{"compound": "YCrTeO6", "space_group": "P-31c, trigonal", "system": "Cr and Te on each other's sites, charge: 0", "method": "ML-r²SCAN+U", "energy to exchange two nearby atoms [eV]": 2.6}
{"compound": "Ca2Y5Cd2Ag6Sn", "space_group": "P-3m1, trigonal", "method": "ML-r2SCAN", "estimated band gap [eV]": 0.0}
{"compound": "HfNi2Ga on AlGaN2(000-1)", "method": "ML-r²SCAN with HSE06 band edges", "remark": "this method failed a lab check", "electron barrier [eV]": 2.1}
{"compound": "amorphous 77.5TiO2-12.4Nb2O5-10.1HfO2 (mol%)", "method": "ML-r²SCAN+rVV10", "remark": "a learned potential made the glass", "Young's modulus [GPa]": 114}